Machine-learning estimates for materials that may not exist (not simulated directly).

- CoSn3(PO4)4 in Pm: ML-hybrid DFT (HSE06) predicted Eg 1.70 eV